Machine-learning estimates, not calculations

Q: What does estimated HSE06 give for a Coᵢ-Sc_Hf pair in monoclinic hafnium oxide?
A: The E_b for Sc_Hf⁻ + Coᵢ⁻ → (Sc_Hf-Coᵢ)²⁻ (> 0 is attractive) is 0.09 eV.

Task: estimate the ML-estimated HSE06 result for a Fe_Al-Cl_O pair in corundum (alumina).
Answer: E_b for Cl_O⁻ + Fe_Al²⁻ → (Cl_O-Fe_Al)³⁻ (> 0 is attractive) 1.24 eV

Task: estimate the ML-estimated HSE06 result for Zr on B's site next to a vacancy of B in BN (F-43m).
Answer: E_b for Zr_B⁺ + V_B⁰ → (Zr_B-V_B)⁺ (> 0 is attractive) 1.84 eV

Task: estimate the ML-HSE06 result for an Oᵢ-Ge_C pair in cubic diamond (carbon).
Answer: E_b for Ge_C⁰ + Oᵢ²⁻ → (Ge_C-Oᵢ)²⁻ (> 0 is attractive) 0.66 eV

Task: estimate the estimated HSE06 result for a Zn_Mo-Ti_Mo pair in molybdenite (molybdenum disulfide) (P6₃/mmc).
Answer: E_b for Ti_Mo⁻ + Zn_Mo⁻ → (Ti_Mo-Zn_Mo)²⁻ (> 0 is attractive) 0.23 eV

Q: What does ML-HSE06 give for a Lu_Zr-Al_Zr pair in ordered Hf₀.₅Zr₀.₅O₂ (Pc) (atomically ordered alloy)?
A: The E_b for Al_Zr⁰ + Lu_Zr⁰ → (Al_Zr-Lu_Zr)⁰ (> 0 is attractive) is 1.22 eV.

Task: estimate the surrogate HSE06 result for a Ge_C-F_C pair in 4H-silicon carbide.
Answer: E_b for F_C³⁺ + Ge_C⁰ → (F_C-Ge_C)³⁺ (> 0 is attractive) 0.42 eV

Task: estimate the ML-estimated HSE06 result for a S_O-Cd_Si pair in α-quartz silica.
Answer: E_b for Cd_Si⁻ + S_O⁰ → (Cd_Si-S_O)⁻ (> 0 is attractive) 2.29 eV

Task: estimate the ML-predicted HSE06 result for a Liᵢ-P_O pair in beta-gallium oxide (C2/m).
Answer: E_b for E_F at midgap (> 0 is attractive) -0.07 eV

Task: estimate the estimated HSE06 result for a Cᵢ-O_P pair in indium phosphide.
Answer: E_b for O_P⁰ + Cᵢ⁻ → (O_P-Cᵢ)⁻ (> 0 is attractive) 1.63 eV

Q: What does ML-estimated HSE06 give for vanadium at an interstitial site complexed with Nb substituting for Zr in monoclinic zirconia (P2₁/c)?
A: The E_b for E_F at the CBM (> 0 is attractive) is 0.32 eV.

Q: What does estimated HSE06 give for a Siᵢ-Crᵢ pair in silicon?
A: The E_b for neutral defects (> 0 is attractive) is 2.28 eV.